AgThLiFr2F11 (No. 140); ML-r²SCAN; F_vib(200 K) 18.4 meV per atom
PtSrTeO6 (No. 163); ML-r²SCAN; F_vib(200 K) 59.4 meV per atom
SnK2O2 (No. 19); ML-r²SCAN; F_vib(200 K) 16.6 meV per atom
MgAg6F12 (No. 148); ML-r²SCAN; F_vib(200 K) 13.6 meV per atom
IrPd2BiO8 (No. 65); ML-r²SCAN; F_vib(200 K) 55.6 meV per atom
Li2Sb2C2O4F6 (No. 15); ML-r²SCAN; F_vib(200 K) 62.8 meV per atom
ZrBeLa2S6 (No. 14); ML-r²SCAN; F_vib(200 K) 20.1 meV per atom
Sr2CuO2I2 (I4/mmm); ML-r²SCAN+rVV10; F_vib(200 K) 9.2 meV per atom